Calculated results with some random noise added

wurtzite ZnO (P63mc), N on the O sublattice directly beside interstitial Li; approximate HSE06; stabilization energy of the pair in N_O(-1) + Li_i(+1) → N_O–Li_i(0) 0.66 eV
HfO2 (Pca21), nearest-neighbor pair of Zr substituting for Hf and Ti replacing a Hf atom; approximate HSE06; stabilization energy of the pair in Ti_Hf(+1) + Zr_Hf(0) → Ti_Hf–Zr_Hf(+1) 0.07 eV